Surrogate-model predictions

| Crystal | Symmetry | System | Functional | Remark | Result |
|---|---|---|---|---|---|
| hafnium(IV) oxide | Pca2_1, #29 | interstitial vanadium atom complexed with hafnium-site aluminum | ML-predicted HSE06 | - | binding energy (positive if they attract) (Al_Hf(-1) + vanadium_i(+1) → Al_Hf–vanadium_i(0)) 0.9 eV |
| α-aluminum(III) oxide | - | sodium-iron pair (Na_{i}–Fe_{Al}) | ML-estimated HSE06 | shallow levels aren't counted | transition level above valence band (+3/+2) 0.06 eV |
| 4H-carborundum | P6_3mc, #186 | oxygen-chlorine pair (O_{C}–Cl_{C}) | ML-estimated HSE06 | shallow levels aren't counted | transition level above valence band (+3/+2) 1.92 eV |